Estimated by a model fitted to DFT

Compound; Space group; Case; Functional; Remark; Result
GaInO4Zn; P2/m; Ca–W defect pair (CaGa–WIn), long-range-ordered alloy; ML-estimated HSE06; -; binding energy (neutral defects, positive if bound) 2.87 eV
zinc-blende SiGe; F-43m; interstitial O next to interstitial Si, an ordered alloy; estimated HSE06; -; binding energy ((O_{i}–Si_{i})^0 from O_{i}^0 + Si_{i}^0, positive if bound) 0.91 eV
polar orthorhombic HfO2; Pca2_1; B–Ti defect pair (BHf–TiHf); ML-predicted HSE06; -; binding energy ((B_{Hf}–Ti_{Hf})^4- from B_{Hf}^2- + Ti_{Hf}^2-, positive if bound) -0.11 eV
Al2O3; C2/m; interstitial As diffusion, θ-phase, net charge +5; surrogate HSE06; -; migration barrier 2.22 eV
AlN; -; La–H defect pair (La_{Al}–H_{i}); surrogate HSE06; shallow levels aren't counted; (1+/1-) level relative to the valence band maximum 3.5 eV
GaN; -; Be–Be defect pair (Be_{i}–Be_{i}); estimated HSE06; shallow levels aren't counted; (4+/2+) level's depth below the conduction band minimum 0.67 eV
α-quartz SiO2; P3221; N on O's site next to interstitial Cr; ML-predicted HSE06; -; binding energy ((N_{O}–Cr_{i})^1- from N_{O}^1- + Cr_{i}^0, positive if bound) 0.6 eV
rutile O2Sn; P4_2/mnm; La–Ti defect pair (LaSn–TiSn); surrogate HSE06; -; binding energy ((La_{Sn}–Ti_{Sn})^0 from La_{Sn}^0 + Ti_{Sn}^0, positive if bound) 0.66 eV